Surrogate-model predictions

[ML-estimated DFT-HSE06] monoclinic HfO2 in P21/c, Cd on Hf's site next to interstitial O (remark: shallow levels aren't counted): (0/-) defect level above the top of the valence band = 1.58 eV